Surrogate-model predictions for known or invented materials (not calculations)

Task: estimate the ML-r2SCAN result for Ni4W4Mo3 in C2/m.
Answer: cohesive energy including spin-orbit coupling 5.9 eV per atom

Task: estimate the ML-r2SCAN result for cubic ZrNbCr4 intermetallic in F-43m.
Answer: cohesive energy including spin-orbit coupling 4.2 eV per atom

Q: What does ML-r2SCAN give for tetragonal MgRhPd2 intermetallic in P4/mmm?
A: The cohesive energy including spin-orbit coupling is 4.1 eV per atom.

Q: What does ML-r2SCAN give for orthorhombic Y3NiWO6S3 in Pmmm?
A: The cohesive energy including spin-orbit coupling is 6.2 eV per atom.

Task: estimate the ML-r2SCAN result for tetragonal CdZn(SCN)4 in I-4.
Answer: cohesive energy including spin-orbit coupling 4.5 eV per atom

Task: estimate the ML-r2SCAN result for monoclinic SmMg2ZrAu2 intermetallic in C2/m.
Answer: cohesive energy including spin-orbit coupling 4.0 eV per atom

Task: estimate the ML-r2SCAN result for YRh4Al8 in I4/mmm.
Answer: cohesive energy including spin-orbit coupling 5.0 eV per atom

Q: What does ML-r2SCAN give for ScGaCu3Ag4 in R3m?
A: The cohesive energy including spin-orbit coupling is 3.5 eV per atom.

Q: What does ML-r2SCAN give for orthorhombic Sc2CoRu2 intermetallic in Cmmm?
A: The cohesive energy including spin-orbit coupling is 5.3 eV per atom.

Q: What does ML-r2SCAN give for pseudobrookite TiSc2O5?
A: The cohesive energy including spin-orbit coupling is 7.0 eV per atom.

Q: What does ML-r2SCAN+rVV10 give for ZnSnS2Cl2 in P-3m1?
A: The cohesive energy including spin-orbit coupling is 3.2 eV per atom.

Q: What does ML-r2SCAN give for rhombohedral ScCo3Si7 (scandium cobalt silicide) in R-3c?
A: The cohesive energy including spin-orbit coupling is 5.0 eV per atom.

Task: estimate the ML-r2SCAN result for monoclinic SrZn(MoO3)2 in C2/c.
Answer: cohesive energy including spin-orbit coupling 5.4 eV per atom

Q: What does ML-r2SCAN give for Ca3Mg9TiAlRh in P-62c?
A: The cohesive energy including spin-orbit coupling is 2.4 eV per atom.

Task: estimate the ML-r2SCAN result for cubic Sc12Mn6Sn intermetallic in Im-3.
Answer: cohesive energy including spin-orbit coupling 3.8 eV per atom

Task: estimate the ML-r2SCAN result for orthorhombic WRh4Pt4 intermetallic in Pmmm.
Answer: cohesive energy including spin-orbit coupling 5.7 eV per atom

Task: estimate the ML-r2SCAN+rVV10 result for monoclinic CaTeS4 in P2/m.
Answer: cohesive energy including spin-orbit coupling 3.4 eV per atom

Q: What does ML-r2SCAN give for hexagonal Ti3Rh2Ga3 intermetallic in P-62m?
A: The cohesive energy including spin-orbit coupling is 4.8 eV per atom.

Task: estimate the ML-r2SCAN+rVV10 result for monoclinic RbK2InCl4 (rubidium potassium indium chloride) in P2/m.
Answer: cohesive energy including spin-orbit coupling 3.2 eV per atom

Task: estimate the ML-r2SCAN result for monoclinic SrCaSn2Rh2 intermetallic in Cm.
Answer: cohesive energy including spin-orbit coupling 4.1 eV per atom

Task: estimate the ML-r2SCAN result for monoclinic HfAlSi (hafnium aluminum silicide) in P2_1/c.
Answer: cohesive energy including spin-orbit coupling 5.3 eV per atom

Q: What does ML-r2SCAN give for orthorhombic LaMnSb (lanthanum manganese antimonide) in Cmcm?
A: The cohesive energy including spin-orbit coupling is 4.1 eV per atom.

Q: What does ML-r2SCAN give for monoclinic Sc8PdZn2 intermetallic in C2/m?
A: The cohesive energy including spin-orbit coupling is 3.8 eV per atom.

Q: What does ML-r2SCAN give for hexagonal Mg3PtGa3Ge2 (magnesium platinum gallium germanide) in P-62m?
A: The cohesive energy including spin-orbit coupling is 3.3 eV per atom.